Calculated results with some random noise added

approximate HSE gives interstitial O next to interstitial O in HfO2 (Pca21) (remark: the host may rearrange around O_i(+2)) an E_b (positive = bound) for O_i^{×} + O_i^{••} -> (O_i–O_i)^{••} of 0.35 eV.